Within ML-r²SCAN+rVV10, glassy Nb₀.₅₇Ge₀.₄₃Ox (remark: a learned potential made the glass) is found to have an average bond length of 1.87 angstrom.

Within ML-r²SCAN+rVV10, glassy aluminum zirconium oxynitride (Al₀.₈₅Zr₀.₁₅O₀.₆₃N₀.₆₃) (remark: a learned potential made the glass) is found to have an average bond length of 1.91 angstrom.

amorphous Cu73Zn14W13 oxide was studied in ML-r²SCAN+rVV10 (remark: a learned potential made the glass), where its average bond length equals 2.05 angstrom.

amorphous Si76Pd15B9 oxide was studied in ML-r²SCAN+rVV10 (remark: a learned potential made the glass), where its average bond length equals 1.67 angstrom.

Within ML-r²SCAN+rVV10, glassy Ge–Te–Se (44 at.% Ge, 11 at.% Te and 45 at.% Se) (remark: a learned potential made the glass) is found to have an average bond length of 2.50 angstrom.

glassy In₀.₃₅Mg₀.₃₄Sn₀.₁₆W₀.₁₅Ox was studied in ML-r²SCAN+rVV10 (remark: a learned potential made the glass), where its average bond length equals 2.06 angstrom.

glassy In₀.₅Ge₀.₃₄W₀.₁₆Ox was studied in ML-r²SCAN+rVV10 (remark: a learned potential made the glass), where its average bond length equals 2.00 angstrom.

Within ML-r²SCAN+rVV10, glassy Ti₀.₅₁Zr₀.₄₅Bi₀.₀₄Ox (remark: a learned potential made the glass) is found to have an average bond length of 2.06 angstrom.

Within ML-r²SCAN+rVV10, glassy In–Ge–Se (17 at.% In, 21 at.% Ge and 62 at.% Se) (remark: a learned potential made the glass) is found to have an average bond length of 2.53 angstrom.

Within ML-r2SCAN meta-GGA, melt-quenched amorphous Au–Zr–Hf (52 at.% Au, 31 at.% Zr and 17 at.% Hf) (remark: a learned potential made the glass) is found to have an average bond length of 2.99 angstrom.

amorphous C33H67 at 2.273 g/cm³ was studied in ML-r²SCAN+rVV10 (remark: a learned potential made the glass), where its average bond length equals 1.55 angstrom.

amorphous Ni76B17Si7 oxynitride with 48% N was studied in ML-r²SCAN+rVV10 (remark: a learned potential made the glass), where its average bond length equals 2.02 angstrom.